CsMgScSe3 [Cmcm] was studied in ML-r2SCAN+SOC, where its valence-band spin-splitting coefficient α equals 0.000 eV Å.
ThV2O6(TeO3) [Pbcm] was studied in ML-r2SCAN+SOC, where its valence-band spin-splitting coefficient α equals 0.000 eV Å.
Within ML-r2SCAN+SOC, KTlF4 [I4_1/a] is found to have a valence-band spin-splitting coefficient α of 0.000 eV Å.
Within ML-r2SCAN+SOC, Rb6Sn5Br6F10 [C2/m] is found to have a valence-band spin-splitting coefficient α of 0.000 eV Å.
Within ML-r2SCAN+SOC, CaLiGaO5 [C2/c] is found to have a valence-band spin-splitting coefficient α of 0.000 eV Å.
Within ML-r2SCAN+SOC, CaSiN2 [P21/c] is found to have a valence-band spin-splitting coefficient α of 0.000 eV Å.
Ta2AgSbAs2O13 [P-3m1] was studied in ML-r2SCAN+SOC, where its valence-band spin-splitting coefficient α equals 0.000 eV Å.
RbIn(NH2)4 [P4/n] was studied in ML-r2SCAN+SOC, where its valence-band spin-splitting coefficient α equals 0.000 eV Å.
C6N2Se2S2Br2 [P1] was studied in ML-r2SCAN+SOC, where its valence-band spin-splitting coefficient α equals 0.143 eV Å.
Ce6Al2Po9S3 [Cmc21] was studied in ML-r2SCAN+SOC, where its valence-band spin-splitting coefficient α equals 0.237 eV Å.
ScBSe2 [P-1] was studied in ML-r2SCAN+SOC, where its valence-band spin-splitting coefficient α equals 0.000 eV Å.
Within ML-r2SCAN+SOC, Li3AuV2O8 [P-3m1] is found to have a valence-band spin-splitting coefficient α of 0.000 eV Å.
KTl3Na2I6 [C2/m] was studied in ML-r2SCAN+SOC, where its valence-band spin-splitting coefficient α equals 0.000 eV Å.
Sr8H2IN4Cl [P-1] was studied in ML-r2SCAN+SOC, where its valence-band spin-splitting coefficient α equals 0.000 eV Å.
Cu5Ga3Te6I2 [I-43m] was studied in ML-r2SCAN+SOC, where its valence-band spin-splitting coefficient α equals 0.160 eV Å.
Within ML-r2SCAN+SOC, Sr2ZnS3 [Pnma] is found to have a valence-band spin-splitting coefficient α of 0.000 eV Å.
ordered KAlTe0.5S1.5 [C2] was studied in ML-r2SCAN+SOC, where its valence-band spin-splitting coefficient α equals 0.195 eV Å.
Ca8Pb2N3ClF14 [P-1] was studied in ML-r2SCAN+SOC, where its valence-band spin-splitting coefficient α equals 0.000 eV Å.
Within ML-r2SCAN+SOC, CuGaSeTe [Cc] is found to have a valence-band spin-splitting coefficient α of 0.417 eV Å.
Sr(NH2)2 [I41/amd] was studied in ML-r2SCAN+SOC, where its valence-band spin-splitting coefficient α equals 0.000 eV Å.
Within ML-r2SCAN+SOC, Tl2PtBr2I4 [I4/mmm] is found to have a valence-band spin-splitting coefficient α of 0.000 eV Å.
Within ML-r2SCAN+SOC, Cd5(PO4)3Br [P6_3/m] is found to have a valence-band spin-splitting coefficient α of 0.000 eV Å.
Within ML-r2SCAN+SOC, Ba4ZnBr10 [I4/m] is found to have a valence-band spin-splitting coefficient α of 0.000 eV Å.
Within ML-r2SCAN+SOC, C16H28Br2F6P2Cu [P-1] is found to have a valence-band spin-splitting coefficient α of 0.000 eV Å.